Estimated by a model fitted to DFT

Within ML-r2SCAN, the +1 state of N on O moving with a neighbouring V_O in HfO2 (monoclinic) is found to have a diffusion barrier of 2.25 eV.